Neural-network predictions for known or invented materials (not first-principles results):

Calculations on a neutral Cu vacancy in Cu4Te3Se (space group Pmn21) (Cu-rich) with ML-DFT (r2SCAN) yield a defect formation energy of 0.82 eV.
With ML-r2SCAN+rVV10, we obtain for a neutral sulfur vacancy in tetragonal Np2BaRb2S7 (space group No. 139) (S-rich) a defect formation energy of 1.13 eV.